Machine-learning estimates, not calculations

I4/mmm VNi3(001) on I4/mmm Mn2Au(110); ML-predicted r2SCAN+rVV10; work per unit area to separate the interface into two free surfaces 3.98 J/m2